## Ga3Ni2Nb3O14 (R-3m)
ML-r²SCAN results
m$_{e}$*: 1.21 mₑ

## magnesium cobalt vanadium oxide (Mg$_{11}$Co$_{24}$VO$_{36}$) (Ia-3d, no. 230)
ML-r²SCAN+U results
shear modulus G: 86 GPa

## BeGeN2 (Pna21), O on N's site
ML-r²SCAN with HSE06 band edges results
remark: further charges may be stable
transition level ε(0/-) measured from the VBM: 3.79 eV

## crystalline MoAlN$_{2}$ gate on a-HfSiO$_{4}$, with 4.5 interfacial O atoms per nm²
ML-r²SCAN results
remark: a learned potential made the glass
unrelaxed work of adhesion: 3.00 J m⁻²

## intermetallic Mg$_{2}$Zr (C2/m, no. 12)
ML-r²SCAN+rVV10 results
shear modulus G: 31.2 GPa

## Zn0.875Cd0.125Se/In0.125Al0.875Sb on GaSb(110)
ML-HSE06+SOC results
remark: this method failed a lab check
CBO (In$_{0.125}$Al$_{0.875}$Sb − Zn$_{0.875}$Cd$_{0.125}$Se): 1.07 eV

## amorphous SiO$_{2}$–HfO$_{2}$ dielectric stack incorporating a layer of Y–Tl–O with cation fractions of 75% Y and 25% Tl
ML-r²SCAN results
remark: a learned potential made the glass; this method failed a lab check; the HfO2 is largely crystalline
shift in threshold voltage: -0.619 V

## NbCr gate on a-SiO$_{2}$
ML-r²SCAN results
remark: a learned potential made the glass
unrelaxed work of adhesion: 2.08 J m⁻²

## BiOBr monolayer supported on TiC (100)
ML-r²SCAN+rVV10 with HSE06 band edges results
remark: this method failed a lab check
φ$_{Bn}$: -0.20 eV

## Y2Bi2Te (R-3m)
ML-r²SCAN results
E$_{f}$: -1.05 eV/atom

## copper nickel silicide (Cu$_{2}$NiSi) (Cmce, no. 64)
ML-r²SCAN results
E$_{f}$: -0.21 eV/atom

## marcasite-type NiSb$_{2}$ (110)/trigonal MgO$_{2}$H$_{2}$ (0001) contact
ML-r²SCAN+rVV10 with HSE06 band edges results
remark: this method failed a lab check
φ$_{Bn}$: 5.11 eV

## KMg4ScO6 (R-3m)
ML-HSE06 results
predicted E$_{g}$: 5.64 eV

## potassium niobium sulfide (KNbS$_{6}$) (Cc, no. 9), temperature: 300
ML-r²SCAN+rVV10 results
isotope-pure κ$_{ph}$ at room temperature, averaged over directions (BTE, r2SCAN): 0.78 W/m·K

## amorphous AlSnNbSrO$_{x}$ (Al:Sn:Nb:Sr = 26:26:24:24)
ML-r²SCAN+rVV10 results
remark: a learned potential made the glass
material density: 4.79 g/cm^3

## junction between β-Al$_{1.25}$In$_{0.25}$Ga$_{0.5}$O$_{3}$ and β-(Al$_{x}$Ga$_{1-x}$)$_{2}$O$_{3}$ (x = 0.75) on a (001) β-Al$_{2}$O$_{3}$ substrate
an ML model of a dielectric-dependent hybrid+SOC results
remark: this method failed a lab check
VBO (β-Al$_{1.25}$In$_{0.25}$Ga$_{0.5}$O$_{3}$ − β-Al$_{1.5}$Ga$_{0.5}$O$_{3}$): 0.18 eV